crystal & symmetry & theory & energy of formation [eV per atom] \\
\hline
La2ZrAl3Si4Mo & Pbam & ML-DFT-r2SCAN & -0.58 \\